Estimates, from a fitted model

Columns: ML-estimated melting point [K]; ML-estimated incompressibility [GPa]
Cs1.4Rb0.6: 312, 2.2
Ga2Mg2Se5 (#164): 1266, 40
As7Mg3TmZn6: 1437, 61
Na2Se3 (#36): 637, 22
AlBr5Tl2: 572, 13
Ag9ErTe6: 1173, 52
CeH8O6: 597, 36
F2OS: 164, 6.2
GeIrMo: 1804, 240
MoPbS4: 1068, 35
Br5Rb3Zn: 785, 12
F4INa: 502, 23
Ba2CoNiO4: 1696, 80
EuYO3 (Pnma): 2463, 150
Se6TeTi16: 1901, 120
CuI2 (#166): 650, 18
CsIr2: 1234, 73
RbPbF3: 893, 34
Co2O3: 1777, 240
ClF3Se: 265, 10
BaCa2O3 (#11): 2393, 90
Nb3Pd (#223): 1881, 210
GaInNiTe4: 959, 33
K3InO3: 1178, 43